## Cu1 Pd2 Sn4 (space group No. 12)
ML-r2SCAN results
predicted band gap: 0.00 eV

## Ca2 P6 Sr5 Te2 (space group No. 194)
ML-HSE06 results
predicted band gap: 1.11 eV

## SrGeO3/La0.5Bi0.5Al0.25Sc0.75O3 interface grown on Y0.5Bi0.5Al0.25Sc0.75O3(001)
an ML model of a dielectric-dependent hybrid+SOC results
remark: this method failed a lab check
hole barrier from the first layer into the second: -0.81 eV

## melt-quenched amorphous Ga22Te78
an ML model of a learned potential results
density: 5.44 g/cm³